Approximate values from a learned model for possibly hypothetical materials.

When Y6GaTe3Se2 (C2/m) is calculated with ML-r²SCAN+rVV10, the bulk modulus is 70 GPa.
We ran ML-r2SCAN on Y2Al4Cu13Ni4Pt (P3m1, no. 156) and found that its bulk modulus is 143 GPa.
We ran ML-r2SCAN on Sr2LaVZn6 (C2/m, no. 12) and found that its bulk modulus is 45.7 GPa.
When Cs2KV3P3 (Cmc2_1, no. 36) is calculated with ML-r2SCAN, the bulk modulus is 24.0 GPa.
When MnNb2F12 (Pbam, no. 55) is calculated with ML-r²SCAN+U+rVV10, the bulk modulus is 24.7 GPa.
We ran ML-r2SCAN on Ti5Re4Al (R-3m, no. 166) and found that its bulk modulus is 209 GPa.
We ran ML-r2SCAN on Hf2VMg3P4 (P-42m) and found that its bulk modulus is 91 GPa.
When CuSi2H3C2I2N2 (P2_1/c, no. 14) is calculated with ML-r²SCAN+D4, the bulk modulus is 14.9 GPa.
We ran ML-r2SCAN on Sr14Al14GaP7Pt42 (R-3m, no. 166) and found that its bulk modulus is 129 GPa.
When potassium tetraselenoantimonate (Pnma, no. 62) is calculated with ML-r2SCAN, the bulk modulus is 15.8 GPa.
When SmZr2N3 (P-3m1, no. 164) is calculated with ML-r2SCAN, the bulk modulus is 225 GPa.
We ran ML-r²SCAN+rVV10 on Cr2SbP3S12 (P1, no. 1) and found that its bulk modulus is 25.7 GPa.
When MnNi5Sb (P4/mmm) is calculated with ML-r²SCAN+D4, the bulk modulus is 159 GPa.
We ran ML-r2SCAN on ThFe2GeSi (I4mm, no. 107) and found that its bulk modulus is 123 GPa.
When CaCoN (P42/mmc) is calculated with ML-r2SCAN, the bulk modulus is 109 GPa.
We ran ML-r2SCAN on ordered Hf2Ni2SiSb0.5As0.5 (C2, no. 5) and found that its bulk modulus is 160 GPa.